β-AlIn0.25Ga0.75O3/β-Al0.5In0.25Ga1.25O3 interface on a (−201) β-Al0.25In0.25Ga1.5O3 substrate
functional: an ML model of a dielectric-dependent hybrid + SOC
remark: this method failed a lab check
barrier height for electrons going from β-AlIn0.25Ga0.75O3 to β-Al0.5In0.25Ga1.25O3: -0.34 eV